According to ML-HSE06+D3, Rb₃Al₃Te₆PtS₂ (I4̄2d, #122) has a static k value of 9.3.

At the ML-r2SCAN+rVV10 with HSE06 band edges level, palladium (001) on a zircon-structured zirconium silicate (100) substrate shows a Schottky barrier height for electrons of 2.55 eV.